Learned estimates of DFT results for real and hypothetical materials:

ML-DFT (r2SCAN) run on K5ThF9 in Cmc21 finished: estimated least direct gap = 6.86 eV
ML-DFT (r2SCAN) run on orthorhombic Ni2FeZr3 in Immm finished: daylight through a 10 nm film = 21.7 %